# ML estimates for materials that may not exist (not first-principles results)

Formula  Symmetry  Case  Theory  Remark  Result
Se58Ge25Ga17 glass  -  -  an ML model of a learned potential  -  dens. 4.59 g/cc
Be4SiN4  P2/m  antisite N on the Be sublattice  ML-DD-RSH-CAM  further charges may be stable  (0/1+) charge transition level above the VBM 2.18 eV